Learned estimates of DFT results for materials that may not exist.

When amorphous Al23S34Se32Te11 is calculated with ML-r2SCAN+D3 (remark: a learned potential made the glass), the formation energy is -0.48 eV atom⁻¹.
When amorphous As39Te52Se9 is calculated with ML-r2SCAN+D3 (remark: a learned potential made the glass), the formation energy is 0.10 eV atom⁻¹.
When amorphous 60.1SiO<sub>2</sub>-27.3Al<sub>2</sub>O<sub>3</sub>-12.6Ta<sub>2</sub>O<sub>5</sub> (mol%) is calculated with ML-DFT (r2SCAN) (remark: a learned potential made the glass), the formation energy is -2.98 eV atom⁻¹.
We ran ML-DFT (r2SCAN) on amorphous As60Ta30La10 oxynitride with 19% N (remark: a learned potential made the glass) and found that its formation energy is -2.10 eV atom⁻¹.